These calculated values have been blurred a little, so none is exact

α-Al2O3, C_O-Hf_Al pair; approximate HSE06 (remark: C_O–Hf_Al(+4) may not be converged; the host may rearrange around C_O–Hf_Al(+4)); distance of the +4/+3 level below the conduction band 6.47 eV
cassiterite (SnO2), first-neighbour pair formed by N occupying one O site and Sb substituting for Sn; approximate HSE06; E_C − ε(+1/0) 0.73 eV
monoclinic HfO2 [P21/c], nearest-neighbor pair of an extra, interstitial H atom and Sr in place of one Hf atom; approximate HSE06 (remark: the host may rearrange around Sr_Hf–H_i(+2); a lower state of Sr_Hf–H_i(+2) may be missing; the host may rearrange around Sr_Hf–H_i(+1)); +2/+1 transition level relative to the CBM (downward) 5.06 eV
wurtzite GaN [P63mc], arsenic atom occupying a nitrogen site paired with zinc on the gallium site; approximate HSE06 (remark: As_N–Zn_Ga can rearrange into a lower defect); +1/0 transition level relative to the CBM (downward) 2.31 eV